Formula, Symmetry, Case, Functional, Remark, Result
Mo1 N6 Zr3, "R3, no. 146", -, ML-DFT-HSE06, -, estimated energy band gap 2.18 eV
Ho2SSe2, Fddd, (013) surface, ML-r²SCAN+rVV10, 4f levels left out, VBM depth below vacuum 5.56 eV